Estimates, from a fitted model

Columns: ML-estimated formation energy [eV/atom]; ML-estimated bulk modulus [GPa]; ML-estimated elastic modulus E [GPa]
CsLaF4 [P-6] | -3.98 46.1 52
Au-Pt compound AuPt | 0.03 227 139
IrI3 | -0.22 22.8 34.0
Br$_{2}$H$_{4}$MgO$_{2}$ [C2/m, No. 12] | -1.36 21.9 30.7
Na$_{2}$Ni$_{2}$O$_{5}$Si | -2.08 93 111
Sm$_{3}$Fe$_{3}$RuO$_{11}$ (samarium iron ruthenium oxide) | -2.59 171 190
K3Al2H24N11 | -0.44 21.3 32.3
BiI$_{3}$S$_{2}$Te$_{2}$ | -0.17 16.8 21.0
Lu0.9Sc0.1C0.87 | -0.62 129 189
OsGe2 | -0.10 193 242
Pr18B2S12Br3N11 | -2.03 79 95
DyHO$_{2}$ | -2.90 110 132
BaBrI$_{2}$Rb | -2.09 15.3 18.1
F$_{3}$N [Cmmm, No. 65] | -0.57 3.85 7.3
Nb$_{1.31}$Ge$_{2.69}$ (niobium germanide) | -0.37 158 288
CFN [R3m, No. 160] | -0.33 5.8 9.5
As0.75P1.25O3 [P21/c] | -1.91 17.8 35.1
Ca3SiPt3O11 | -2.04 140 156
CsNbTe$_{3}$ (cesium niobium telluride) | -0.75 21.1 26.7
Pd$_{7}$Sb$_{3}$ | -0.50 139 86
Al$_{4}$C (aluminum carbide) | -0.09 112 164
Mn-Cu compound Mn$_{54}$Cu$_{17}$ | -0.02 88 151
TbNiSbO5 | -2.34 164 195
Lu$_{2}$Hf$_{3}$N$_{6}$ (lutetium hafnium nitride) | -1.90 195 315